Calculated results with some random noise added

- beta-Ga2O3 in C2/m, F substituting for O paired with Fe at a Ga site: approximate HSE06 (+2/+1) level measured from the valence band maximum 0.54 eV
- monoclinic HfO2, substitutional Sc on the Hf site adjacent to the Cu_i defect: approximate HSE06 ε(+1/0) above the valence band maximum 3.05 eV
- NiSi2 in Fm-3m, Ag_Ni-V_Ni pair, fluorite-type: approximate r2SCAN (remark: In r2SCAN the search met a form with two or more host atoms on other elements' sites, 3.2 eV under the path's top) energy barrier for diffusion (excluding formation) (in all three dimensions) 3.03 eV
- zinc-blende AlAs, O_As-Si_Al pair: approximate HSE06 binding energy (positive if they attract) (between neutral defects) 1.52 eV
- 4H-SiC, one O atom in place of a host C atom in the first coordination shell of one N atom in place of a host C atom: approximate HSE06 pair binding energy for a Fermi level at the valence band's top -0.7 eV
- α-quartz SiO2, substitutional Mg on the Si site as a nearest neighbour of one Na atom in an interstitial position: approximate HSE06 (remark: the host may rearrange around Mg_Si–Na_i(+1)) +1/0 charge-state transition energy above the VBM 1.6 eV
- corundum (Al2O3), nearest-neighbour configuration of one Cl atom in place of a host O atom and the C_O substitutional defect: approximate HSE06 (remark: C_O–Cl_O(+7) has rearranged away from the named sites; C_O–Cl_O(+7) may not be converged; C_O–Cl_O(+5) may not be converged; the host may rearrange around C_O–Cl_O(+5); the host may rearrange around C_O–Cl_O(+7)) (+7/+5) level measured from the valence band maximum 1.27 eV
- GeO2 in P42/mnm, migration of interstitial Hf, rutile, charge +2: approximate HSE06 (remark: At the lowest form or the saddle a carrier is only weakly bound, and spreads over much of the supercell) migration barrier (within the (0 0 1) plane) 3.66 eV
- BN, Al on the B site paired with a B vacancy in charge state -3, zinc-blende: approximate r2SCAN activation energy for migration (in all three dimensions) 3.05 eV
- monoclinic ZrO2, Nb_Zr-Si_Zr pair: approximate HSE06 energy of the 0/-1 transition below the conduction band bottom 0.64 eV
- GaN in P63mc, Al on interstitial sites, q = +1, wurtzite: approximate r2SCAN hopping barrier for long-range diffusion (within the (0 0 1) plane) 1.24 eV
- zircon-type HfSiO4, nearest-neighbor pair of substitutional lanthanum on the hafnium sublattice and a F_O substitution: approximate HSE06 pair binding energy for a Fermi level at the valence band's top 0.11 eV
- anatase TiO2 in I41/amd, Mg_Ti substitution next to substitutional nitrogen on the oxygen sublattice: approximate HSE06 defect-pair binding energy for Mg_Ti(-2) + N_O(-1) → Mg_Ti–N_O(-3) -0.83 eV
- wurtzite ZnO, Cu on Zn's site next to In on Zn's site: approximate HSE06 binding energy evaluated at mid-gap 0.27 eV
- zinc-blende InP in F-43m, selenium replacing a phosphorus atom paired with tin substituting for indium: approximate HSE06 +2/+1 ionization level above the VBM 1.47 eV
- C in Fd-3m, Ge_C-C_i complex: approximate HSE06 binding energy for all-neutral constituents 1.37 eV